Q: What does ML-HSE06 hybrid DFT give for a (001)-oriented surface of MnO (P4/nmm) (from the bulk band edges)?
A: The valence band maximum below the vacuum level is 4.80 eV.

Task: estimate the ML-r2SCAN meta-GGA result for melt-quenched amorphous La₂₃Al₁₀.₉Si₅.₁O₆₁ (remark: a learned potential made the glass).
Answer: predicted E_gap (incl. tail states) 4.18 eV

Task: estimate the ML model of a learned potential result for non-crystalline Si0.91La0.09O1.06N0.596.
Answer: mass per unit volume 3.01 g/cm3

Q: What does ML-r2SCAN with HSE06 band edges give for the Si(110)–Y₅Ge₃ interface, with interfacial In (remark: this method failed a lab check)?
A: The n-type Schottky barrier height is 0.33 eV.

Task: estimate the ML-r2SCAN+rVV10 result for cuprite Cu₂O(110) deposited on rhombohedral LaCuO₂(011̄2) (remark: this method failed a lab check).
Answer: work of separation (WoS) 1.44 J/m2

Task: estimate the ML-r2SCAN+rVV10 result for CsBe₂Ag₃SnS₆ (P1̄).
Answer: CBM effective mass 0.36 m₀

Q: What does ML-r2SCAN+rVV10 give for monolayer BiOI/NiSi₂(110)?
A: The energy per unit area to separate the interface into unrelaxed slabs is 0.29 J/m2.

Q: What does ML-r2SCAN with HSE06 band edges give for the Ge(100)–Nb₂Se₃ interface (remark: this method failed a lab check)?
A: The n-type Schottky barrier height is 0.59 eV.